Estimates, from a fitted model

Columns: ML-estimated bulk modulus [GPa]; ML-estimated thermal conductivity [W/m·K]; ML-estimated atomic volume Ω [Å³]
Er1 Fe4 P12 = 150, 7.7, 13.78
Mn3 S4 = 54, 2.3, 18.64
triclinic Co3 Nb1 O12 Sr4 (P1) = 140, 2.1, 11.91
K2MoTe2O10 = 57, 1.8, 15.18
Eu1 Fe4 Na10 P3 Sb4 = 31, 1.7, 24.0
HMo3O9 = 46, 2.9, 12.85
cubic As12 Gd1 Ru4 (Im-3) = 130, 3.5, 18.08
H2 Ni1 O5 Se1 = 54, 3.1, 10.27
As3 Gd1 Te3 = 37, 0.9, 27.6
Sr3As2O8 = 80, 2.5, 13.89
Ce2 Cu2 Ge3 = 90, 2.5, 19.88
Co1 Ga8 Nd2 = 80, 28, 18.66
Mn2GaN = 130, 10, 11.72
Ge3 Hf4 = 140, 9, 18.56
monoclinic S1 Se2 Y2 (P2_1/c) = 64, 2.2, 25.4
calcium bromide iodide (CaIBr) = 15, 1.4, 36.8
S1 Sc6 = 66, 5.7, 22.7
NdPt2P2C = 150, 8, 16.28
In2 Y4 Zr3 = 65, 6.5, 26.7
Al2 Be3 Ge6 O18 = 150, 7.6, 12.03
Nb0.96Pt0.04 = 190, 33, 17.81
Ga2 Pt1 S4 = 40, 5.8, 20.7
V2N = 260, 32, 10.57
Ga1 N1 Si1 Ti3 = 180, 11, 13.29
Sn0.91Ni0.09O2 = 210, 28, 11.66
V3C = 220, 28, 11.18
monoclinic N1 O4 Sm1 (P2_1/c) = 78, 2.4, 12.46
hexagonal Co1 Fe1 Re1 Rh1 (P6_3/mmc) = 250, 28, 12.82
As1 Li1 Ni1 O4 = 100, 4.6, 10.60
Au1 Cr1 Ni1 = 150, 18, 13.85
Ag5 S5 Sb1 Sr1 = 44, 0.23, 21.9
Tl0.5Ba2Cu2.5O6 = 100, 1.7, 14.26